| formula | space group | case | theory | remark | result |
|---|---|---|---|---|---|
| ZnSeTe (Te fraction 0.3125)/In0.375Al0.5Ga0.125As heterostructure on a (001) InP substrate | - | - | ML-HSE06+SOC | this method failed a lab check | electron barrier from the first layer into the second -0.15 eV |
| calcium gallium neptunium oxide Ca2GaNpO6 | P21/c | (11-2) facet | ML-DFT (r2SCAN) | - | surface energy 1.10 J/m2 |
| Zr-Ru-Pd compound Zr2RuPd | P63/m | - | ML-DFT (r2SCAN) | - | energy of formation -0.62 eV/atom |
| manganese ruthenium fluoride MnRuF6 | R-3 | - | ML-hybrid DFT (HSE06) | - | electronic permittivity 2.73 |
| Zr4BeTc3TeO18 | R-3c | - | ML-DFT (r2SCAN) | - | bulk modulus 195 GPa |
| barium strontium magnesium oxide Ba2SrMgO | P4/mmm | - | ML-r2SCAN+rVV10 | - | bulk modulus 29.9 GPa |
| copper manganese telluride Cu2MnTe2 | F-43m | (111) facet | ML-DFT (r2SCAN) | - | ionization energy 4.90 eV |
| silver cadmium gallium telluride AgCdGaTe3 | Cm | - | ML-DFT (r2SCAN) | - | mean electron mass 0.083 m_e |
| ordered BaZr0.25Ti0.75As2 | Pmmm | - | ML-DFT (r2SCAN) | - | energy of formation -1.20 eV/atom |
| a-Al0.66Y0.19Ti0.15O1.575 | - | - | ML-r2SCAN with HSE06's shift | a learned potential made the glass; this method failed a lab check | predicted Tauc gap 4.49 eV |
| AlGaSb (Al fraction 0.125)/Zn0.125Cd0.1875Mg0.6875Se heterostructure on a (001) InP substrate | - | - | ML-HSE06+SOC | this method failed a lab check | electron barrier from the first layer into the second -0.26 eV |
| BaCr2(N2O7)2 | P-1 | - | ML-r2SCAN+U | without LO-TO splitting | top optical phonon 1465 cm-1 |
| La-Mg-Cu compound LaMgCu10 | Pmmm | - | ML-DFT (r2SCAN) | - | plasma frequency 4.85 eV |
| a-Nb0.6Zr0.4O2.3 | - | - | ML-r2SCAN+rVV10 | a learned potential made the glass | density 4.83 g/cm³ |
| Ti2CCl2 contact to 1L-BiOBr | - | - | ML-r2SCAN+rVV10 with HSE06 band edges | this method failed a lab check | electron barrier -0.09 eV |
| barium tantalum niobium oxide BaTaNbO6 | P63 | V_{O}^{×}, O-rich | ML-DFT (r2SCAN) | - | defect formation energy 5.90 eV |